Surrogate-model predictions

Q: What does ML-estimated r2SCAN+rVV10 give for P-6m2 GaSe(0001) on Pmc21 AlGaN2(110) [wurtzite (10-10)]?
A: The W_sep is 0.37 J m⁻².

Q: What does ML-estimated r2SCAN+rVV10 give for Bi(0001) in contact with HfC(001) (rock salt structure) (remark: this method has passed no lab check, and failed one on pairs that react)?
A: The W_sep is 0.75 J m⁻².

Task: estimate the ML-estimated r2SCAN+rVV10 result for MgCu2-type ScNi₂(100)/SnSe(010) [Cmcm] (remark: this method failed a lab check: work of separation).
Answer: W_sep 1.91 J m⁻²

Q: What does ML-estimated r2SCAN+rVV10 give for face-centered cubic Pt(100)/FeB-type TiB(001)?
A: The W_sep is 5.73 J m⁻².

Task: estimate the ML-estimated r2SCAN+rVV10 result for rhombohedral Ba₃As₂O₈(011̄5)/trigonal SrMg₂Bi₂(101̄1).
Answer: W_sep 0.75 J m⁻²

Q: What does ML-estimated r2SCAN+rVV10 give for Fm-3m HfC(100) on Im-3m Ta(110)?
A: The W_sep is 3.65 J m⁻².

Q: What does ML-estimated r2SCAN+rVV10 give for orthorhombic FeAl₃Si₂(110)/monoclinic Te₂O₅(101̄) (remark: this method failed a lab check: work of separation)?
A: The W_sep is 3.2 J m⁻².

Task: estimate the ML-estimated r2SCAN+rVV10 result for Cu3Au-type HfIr₃(111)/orthorhombic SrZnO₂(001) (remark: this method failed a lab check: work of separation).
Answer: W_sep 2.21 J m⁻²

Task: estimate the ML-estimated r2SCAN+rVV10 result for Fm-3m Au(110) on P63/mmc Pt2B(0001).
Answer: W_sep 2.92 J m⁻²

Q: What does ML-estimated r2SCAN+rVV10 give for orthorhombic Ni₃B(010)/hexagonal NbB₂(0001)?
A: The W_sep is 5.68 J m⁻².

Task: estimate the ML-estimated r2SCAN+rVV10 result for B2 LiTl(111)/orthorhombic Sr₂PdO₃(001) (remark: this method failed a lab check: work of separation).
Answer: W_sep 1.24 J m⁻²

Q: What does ML-estimated r2SCAN+rVV10 give for hexagonal Hf₅Ge₃(101̄0)/orthorhombic ScSi(010)?
A: The W_sep is 2.89 J m⁻².